Approximate values: calculated results with some random noise added.

The value we adopt for the approximate HSE06 transition level below conduction band (0/-2) of Al on Zr's site next to Ga on Hf's site in HfZrO4 (Pc, an ordered alloy) (remark: the host may rearrange around Al_Zr–Ga_Hf(0)) is about 4.25 eV.
The transition level above valence band (+1/-1) that approximate PBE0 assigns to the complex formed by Cl incorporated on the O sublattice and C incorporated on the O sublattice in beta-Ga2O3 (C2/m) is about 3.95 eV.
Going by approximate r2SCAN, the partition energy (inside In0.5Al0.5As less inside InP) for Sn in place of Al or In at the interface of In0.5Al0.5As on InP(001) (1.43×10¹⁴ per cm²) should be about -0.27 eV.
The approximate r2SCAN segregation energy (from the interior of Al0.25Ga0.75As) for Sb in place of As at the interface of Al0.25Ga0.75As on GaAs(001) (1.56×10¹⁴ per cm²) is about -0.1 eV.
Using approximate HSE06, we find that the energy relative to the main interface site (in place of Ge, in the interior of Si0.5Ge0.5) for substitutional P on Ge or Si sites at the Si0.5Ge0.5/Ge(001) interface (sheet concentration of 1.55×10¹⁴ atoms/cm²) (remark: the alloy is an ordered stand-in) is about 0.0 eV.
Method: approximate HSE06; property: migration barrier (along [0 0 1]); structure: vacancy-assisted diffusion of substitutional As on N sites in Si3N4 (P63/m, β-phase, q = +1); value: 5.1 eV.
Note that the approximate r2SCAN+rVV10 work of separation for a Li (110)/W2C (111) stack is 2.60 J/m².
The conduction offset (film less substrate) obtained with approximate r2SCAN+rVV10 with HSE06 band edges for InGaO3 (11-20) (P63/mmc) deposited on Cu2ZnGeSe4 (101) (I-42m) is about -0.5 eV.
Result for Cu in an interfacial interstitial site of the Ge-on-Si(111) heterostructure (sheet concentration of 1.95×10¹⁴ atoms/cm²) (remark: another sort of site lies lower), approximate r2SCAN level, segregation energy (from the interior of Si): -0.05 eV.
